Machine-learning estimates, not calculations

When Be(0001) deposited on rutile-structured SiO₂(100) is calculated with estimated r2SCAN+rVV10 (remark: this method failed a lab check: a work of adhesion's change between two substrates), the interfacial cleavage energy is 0.15 J/m². We ran estimated r2SCAN+rVV10 on Sc(0001) deposited on NbO(110) (remark: this method has passed no lab check, and failed one on pairs that react) and found that its interfacial cleavage energy is 3.84 J/m². We ran estimated r2SCAN+rVV10 on Pnma Ru4Si3(001) on I4/mcm Zr2Si(101) and found that its work of separation (WoS) is 4.11 J/m². We ran estimated r2SCAN+rVV10 on Ru(0001) deposited on MgF₂(100) (remark: this method failed a lab check: a work of adhesion's change between two substrates) and found that its interfacial cleavage energy is 0.52 J/m². When the fcc Th(111)/cubic LaMg₂(111) interface is calculated with estimated r2SCAN+rVV10, the work of separation (WoS) is 2 J/m². When I4/mcm Ta2Si(211) on Pm-3m Ba3SnO(111) is calculated with estimated r2SCAN+rVV10, the work of separation (WoS) is 1.99 J/m². We ran estimated r2SCAN+rVV10 on the hexagonal Hf(0001)/monoclinic Sc₂Si₂O₇(110) interface (remark: this method failed a lab check: work of separation) and found that its work of separation (WoS) is 1.74 J/m². When the tetragonal Hf₃Si₂(110)/hexagonal ZrB₂(10-11) interface is calculated with estimated r2SCAN+rVV10, the work of separation (WoS) is 4.17 J/m². We ran estimated r2SCAN+rVV10 on the cubic TiRu(110)/cubic Pd₁₃Te₃(100) interface and found that its work of separation (WoS) is 4.04 J/m². We ran estimated r2SCAN+rVV10 on the hexagonal Ta₃AlC₂(0001)/rhombohedral RbDyS₂(0001) interface (remark: this method failed a lab check: work of separation) and found that its work of separation (WoS) is 0.35 J/m². We ran estimated r2SCAN+rVV10 on Fd-3m YRh2(111) on P-3m1 CaZn2P2(0001) (remark: this method failed a lab check: work of separation) and found that its work of separation (WoS) is 2.43 J/m². We ran estimated r2SCAN+rVV10 on the orthorhombic Mo₂C(010)/fluorite-type PrH₂(111) interface and found that its work of separation (WoS) is 2.95 J/m². We ran estimated r2SCAN+rVV10 on the cubic MgAu(110)/MoSi2-type OsAl₂(110) interface (remark: this method failed a lab check: work of separation) and found that its work of separation (WoS) is 2.56 J/m². When the hexagonal Tc(0001)/cubic KBr(100) interface is calculated with estimated r2SCAN+rVV10 (remark: this method failed a lab check: work of separation), the work of separation (WoS) is 0.49 J/m². We ran estimated r2SCAN+rVV10 on Ni(001) deposited on Ni₂Si(210) (remark: this method has passed no lab check, and failed one on pairs that react) and found that its interfacial cleavage energy is 4.3 J/m². We ran estimated r2SCAN+rVV10 on Cu(001) deposited on TiB(101) (remark: this method has passed no lab check, and failed one on pairs that react) and found that its interfacial cleavage energy is 3.2 J/m². We ran estimated r2SCAN+rVV10 on Au(001) on ScN(001) (rock salt structure) (remark: this method failed its lab check) and found that its interfacial cleavage energy is 1.39 J/m². We ran estimated r2SCAN+rVV10 on the phase III KNO₃(11-20)/hexagonal LaSeF(10-10) interface and found that its work of separation (WoS) is 0.45 J/m². We ran estimated r2SCAN+rVV10 on R-3c LaCuO3(10-14) on P63/mmc Zr(0001) and found that its work of separation (WoS) is 6.92 J/m². We ran estimated r2SCAN+rVV10 on P63/mmc Sm(0001) on I-42d AgGaTe2(110) (remark: this method failed a lab check: work of separation) and found that its work of separation (WoS) is 1.82 J/m². When the orthorhombic PtSi(100)/orthorhombic NbB(001) interface is calculated with estimated r2SCAN+rVV10, the work of separation (WoS) is 3.73 J/m². We ran estimated r2SCAN+rVV10 on the tetragonal TiH₂(101)/cubic LaTe(100) interface and found that its work of separation (WoS) is 1.01 J/m². When Cc Cu2SiS3(010) on P213 FeSi(110) is calculated with estimated r2SCAN+rVV10, the work of separation (WoS) is 1.48 J/m². When the hcp Lu(0001)/tetragonal FePt(101) interface is calculated with estimated r2SCAN+rVV10, the work of separation (WoS) is 4.03 J/m². We ran estimated r2SCAN+rVV10 on the hexagonal WS₂(0001)/rhombohedral La₄Ti₃O₁₂(0001) interface and found that its work of separation (WoS) is 0.5 J/m². We ran estimated r2SCAN+rVV10 on the pyrochlore Bi₂Ru₂O₇(111)/orthorhombic FeP₂(010) interface (remark: this method failed a lab check: work of separation) and found that its work of separation (WoS) is 2.05 J/m². When the cubic GaAs(110)/half-Heusler YNiSb(110) interface is calculated with estimated r2SCAN+rVV10, the work of separation (WoS) is 1.37 J/m². When the rhombohedral NdAlO₃(10-14)/cubic Ar(100) interface is calculated with estimated r2SCAN+rVV10, the work of separation (WoS) is 0.16 J/m². When the trigonal Ta₂C(0001)/orthorhombic MoO₃(100) interface is calculated with estimated r2SCAN+rVV10 (remark: this method failed a lab check: work of separation), the work of separation (WoS) is 3.57 J/m². We ran estimated r2SCAN+rVV10 on Ir(001) deposited on Mo-ended SrMoO₃(001) (remark: this method has passed no lab check, and failed one on pairs that react) and found that its interfacial cleavage energy is 3.17 J/m². When the tetragonal CuAu(101)/hexagonal Pd₂Ge(10-10) interface is calculated with estimated r2SCAN+rVV10, the work of separation (WoS) is 2.65 J/m². When C2/m Pt3Si(11-1) on I4/mcm Pt3Ge(211) is calculated with estimated r2SCAN+rVV10, the work of separation (WoS) is 3.22 J/m².